Values estimated by a neural network for real and hypothetical materials (not calculations):

Calculations on the (021) surface of GeRu2O6 (Cmmm) with ML-r2SCAN meta-GGA yield a workfunction of 5.92 eV.

With ML-r2SCAN meta-GGA, we obtain for the (011̄2) rhombohedral Cd1 Ga2 Li4 surface (#166) a workfunction of 3.05 eV.

Calculations on the (114) surface of La2Zn4GeSi3 (P-4m2) with ML-r2SCAN meta-GGA yield a workfunction of 3.88 eV.

Calculations on the (103) tetragonal Cd3 Hf5 surface (#123) with ML-r2SCAN meta-GGA yield a workfunction of 4.15 eV.

With ML-r2SCAN meta-GGA, we obtain for the (101̄7) rhombohedral Dy4 Se3 surface (#166) a workfunction of 2.88 eV.

Calculations on the (001) surface of Pd2In3Ga4Al (P-4m2) with ML-r2SCAN meta-GGA yield a workfunction of 4.24 eV.

Calculations on the (012) monoclinic Ba1 Ir1 Y3 surface (#11) with ML-r2SCAN meta-GGA yield a workfunction of 2.66 eV.

With ML-r2SCAN meta-GGA, we obtain for the (11-1) surface of CaLa3Mn3Co4Ni9 (Pm) a workfunction of 3.26 eV.